Estimated by a model fitted to DFT

{"compound": "zinc-blende AlAs", "system": "nearest-neighbor pair of interstitial K and Nb substituting for Al", "method": "ML-estimated HSE06", "remark": "shallow levels aren't counted", "distance of the +1/0 level below the conduction band [eV]": 0.36}